Surrogate-model predictions

Within estimated HSE06, the (Liᵢ + Coᵢ) complex in zincite (ZnO) is found to have a pairing energy for (Coᵢ–Liᵢ) (q = +3) from Coᵢ (q = +2) + Liᵢ (q = +1) (energy cost of separating the pair) of -0.86 eV.
Interstitial Co (Coᵢ) diffusion in α-quartz GeO₂ (P3₁21, #152) (q = 0) was studied in ML-r2SCAN, where its migration barrier equals 0.26 eV.
Interstitial Ge (Geᵢ) diffusion in zircon-type ZrSiO₄ (I4₁/amd, #141) (q = 0) was studied in estimated r2SCAN, where its migration barrier equals 0.39 eV.
The (Li(Y) + Ga(Y)) complex in cubic Y₂O₃ was studied in ML-predicted HSE06 (remark: shallow levels aren't counted), where its transition level ε(2-/3-) measured down from the CBM equals 0.14 eV.
Within estimated HSE06, S on O's site next to Si on La's site in hexagonal La2O3 (P-3m1) (remark: shallow levels aren't counted) is found to have a transition level ε(3+/+) measured from the VBM of 1.97 eV.
The (Liᵢ + As(O)) complex in α-quartz SiO₂ was studied in ML-predicted HSE06, where its pairing energy for (As(O)–Liᵢ) (q = +2) from As(O) (q = +1) + Liᵢ (q = +1) (energy cost of separating the pair) equals -0.78 eV.
Within ML-estimated HSE06, Se migration by the interstitial mechanism in Al2O3 (C2/m) (θ-phase, charge -2) is found to have a migration barrier of 0.93 eV.
Within surrogate HSE06, the (Naᵢ + Hᵢ) complex in molybdenite (MoS₂) (P6₃/mmc, #194) is found to have a pairing energy for neutral defects (energy cost of separating the pair) of 1.08 eV.